Machine-learning estimates, not calculations

{"formula": "RbErO2(10-14) covered by Sc2C(0001)", "xc": "surrogate r2SCAN+rVV10", "remark": "this method failed a lab check: work of separation", "work of separation [J/m²]": 1.34}
{"formula": "Ta(110) covered by Nb5Te4(110)", "xc": "surrogate r2SCAN+rVV10", "work of separation [J/m²]": 2.31}
{"formula": "monoclinic ZrO2(110) covered by TaBO4(110)", "xc": "surrogate r2SCAN+rVV10", "work of separation [J/m²]": 1.5}
{"formula": "tetragonal BaTiO3(110) covered by InGaAs2(112) [zincblende (110)]", "xc": "surrogate r2SCAN+rVV10", "work of separation [J/m²]": 1.15}
{"formula": "Ni(111) on Ta-terminated Ta2AlC(0001)", "xc": "surrogate r2SCAN+rVV10", "remark": "this method has passed no lab check, and failed one on pairs that react", "work of separation [J/m²]": 5.36}
{"formula": "ScB2(0001) covered by Pd3Te2(010)", "xc": "surrogate r2SCAN+rVV10", "work of separation [J/m²]": 3.3}
{"formula": "FeS2(100) covered by Ni3Si(100)", "xc": "surrogate r2SCAN+rVV10", "remark": "this method failed a lab check: work of separation", "work of separation [J/m²]": 2.97}
{"formula": "TiSi(110) covered by NbIr(101)", "xc": "surrogate r2SCAN+rVV10", "work of separation [J/m²]": 4.01}
{"formula": "ZnTe(110) covered by HfPdSn(100)", "xc": "surrogate r2SCAN+rVV10", "work of separation [J/m²]": 1.13}
{"formula": "RbHoO2(10-11) covered by PdGe(111)", "xc": "surrogate r2SCAN+rVV10", "remark": "this method failed a lab check: work of separation", "work of separation [J/m²]": 1.07}
{"formula": "Pd(110) covered by IrO2(101)", "xc": "surrogate r2SCAN+rVV10", "work of separation [J/m²]": 2.32}
{"formula": "Al3Sc(111) on VN(110)", "xc": "surrogate r2SCAN+rVV10", "remark": "this method has passed no lab check, and failed one on pairs that react", "work of separation [J/m²]": 2.89}
{"formula": "monoclinic MoO2(10-1) covered by ScGe(001)", "xc": "surrogate r2SCAN+rVV10", "work of separation [J/m²]": 2.28}
{"formula": "GdNbO4(110) covered by Nb3S4(10-10)", "xc": "surrogate r2SCAN+rVV10", "remark": "this method failed a lab check: work of separation", "work of separation [J/m²]": 1.58}
{"formula": "Fm-3m Ir(111) on I4/mmm La2BiO2(103)", "xc": "surrogate r2SCAN+rVV10", "work of separation [J/m²]": 2.24}
{"formula": "Zr3GeO8(001) covered by BaTiF6(10-10)", "xc": "surrogate r2SCAN+rVV10", "work of separation [J/m²]": 0.86}